{"formula": "MgKPF6", "sg": "P-1", "xc": "ML-r2SCAN+U", "estimated minimum direct band gap [eV]": 5.34}
{"formula": "Mn2MgF6", "sg": "C2/m", "xc": "ML-r2SCAN+U+rVV10", "Weiss temperature θ_W [K]": -28}
{"formula": "ZnSrO2", "sg": "P3121", "xc": "ML-r2SCAN", "centre of the most intense infrared absorption band [cm⁻¹]": 367}
{"formula": "FeMn3B16", "sg": "P2/m", "xc": "ML-r2SCAN", "minimum plasma energy ħω_p [eV]": 1.28}
{"formula": "Ga2Al2MgEuGe4", "sg": "P-3m1", "xc": "ML-r2SCAN", "E [GPa]": 90}
{"formula": "RhFe8S8", "sg": "Fmmm", "xc": "ML-r2SCAN+rVV10", "maximum plasma frequency [eV]": 1.23}
{"formula": "β-Ga2O3(100)/LaCu2 interface", "xc": "ML-r2SCAN with HSE06 band edges", "remark": "this method failed a lab check", "Schottky barrier to the valence band [eV]": 4.19}
{"formula": "Bi2BrF5", "sg": "Immm", "xc": "ML-r2SCAN + spin-orbit coupling", "spin splitting of the conduction band [meV]": 0.0}